Machine-learning estimates for real and hypothetical materials (not simulated directly).

ML-r2SCAN predicts that Ca2Ag2Zn in C2/m has an imaginary part of the interband dielectric function at 1.25 eV of 22.5.

ML-r2SCAN predicts that Nb3S in No. 121 has an imaginary part of the interband dielectric function at 1.25 eV of 47.9.

ML-r2SCAN predicts that Y2FeBe3 in No. 166 has an imaginary part of the interband dielectric function at 1.25 eV of 28.3.

ML-r2SCAN gives Sc2Cu7Al12 in No. 157 an imaginary part of the interband dielectric function at 1.25 eV of 38.8.

ML-r2SCAN predicts that Y3CuGa3Si2 in P-62m has an imaginary part of the interband dielectric function at 1.25 eV of 30.6.

ML-r2SCAN gives Cu5Ru6Sc in No. 71 an imaginary part of the interband dielectric function at 1.25 eV of 50.7.

ML-r2SCAN gives BiRh2 in No. 194 an imaginary part of the interband dielectric function at 1.25 eV of 39.1.

ML-r2SCAN predicts that MgTaRu2 in No. 225 has an imaginary part of the interband dielectric function at 1.25 eV of 11.5.

ML-r2SCAN predicts that Mg3WP4 in No. 15 has an imaginary part of the interband dielectric function at 1.25 eV of 7.9.

ML-r2SCAN gives SrPtAl11 in P63/mmc an imaginary part of the interband dielectric function at 1.25 eV of 58.7.

ML-r2SCAN gives Sr5IrAg4 in No. 123 an imaginary part of the interband dielectric function at 1.25 eV of 10.7.

ML-r2SCAN gives Pb4Bi3NiO12 in No. 229 an imaginary part of the interband dielectric function at 1.25 eV of 2.20.

ML-r2SCAN gives Sr3ScSn2O9 in P-3m1 an imaginary part of the interband dielectric function at 1.25 eV of 0.404.

ML-r2SCAN+U predicts that SbCoRuO6 in No. 149 has an imaginary part of the interband dielectric function at 1.25 eV of 6.4.

ML-r2SCAN predicts that Y2RhMg8 in No. 123 has an imaginary part of the interband dielectric function at 1.25 eV of 23.3.

ML-r2SCAN predicts that GaZrCr in P-3m1 has an imaginary part of the interband dielectric function at 1.25 eV of 28.0.

ML-r2SCAN gives Ba3ZnIn2 in No. 65 an imaginary part of the interband dielectric function at 1.25 eV of 20.1.

ML-r2SCAN predicts that Zr2NiSi2 in No. 12 has an imaginary part of the interband dielectric function at 1.25 eV of 24.1.

ML-r2SCAN gives Ba3Mn4Zn3Co2Ge6 in P-4m2 an imaginary part of the interband dielectric function at 1.25 eV of 20.5.

ML-r2SCAN predicts that Zr2Ta2NbAl15 in I4mm has an imaginary part of the interband dielectric function at 1.25 eV of 23.4.

ML-r2SCAN gives MgCoBi in No. 216 an imaginary part of the interband dielectric function at 1.25 eV of 18.9.

ML-r2SCAN gives IrMg2 in No. 69 an imaginary part of the interband dielectric function at 1.25 eV of 18.0.

ML-r2SCAN predicts that BaAc2Zn3Hg4 in No. 147 has an imaginary part of the interband dielectric function at 1.25 eV of 30.4.

ML-r2SCAN gives HfNiNb2 in F-43m an imaginary part of the interband dielectric function at 1.25 eV of 48.5.

ML-r2SCAN gives Ca2PdAl3 in No. 194 an imaginary part of the interband dielectric function at 1.25 eV of 27.2.

ML-r2SCAN gives Sr2Pt3GaZn4 in No. 115 an imaginary part of the interband dielectric function at 1.25 eV of 28.5.

ML-r2SCAN gives ZrSc2CuAg2Au3 in No. 44 an imaginary part of the interband dielectric function at 1.25 eV of 22.6.

ML-r2SCAN gives Ca8Mn2Ga in C2/m an imaginary part of the interband dielectric function at 1.25 eV of 24.1.

ML-r2SCAN predicts that Ta3Ti3NbIr5 in No. 123 has an imaginary part of the interband dielectric function at 1.25 eV of 21.6.

ML-r2SCAN gives NaPt3Ge in No. 191 an imaginary part of the interband dielectric function at 1.25 eV of 25.0.

ML-r2SCAN gives Hf2Mn3Ni in R-3m an imaginary part of the interband dielectric function at 1.25 eV of 32.8.

ML-r2SCAN predicts that CaIr2Be2 in I4/mmm has an imaginary part of the interband dielectric function at 1.25 eV of 25.5.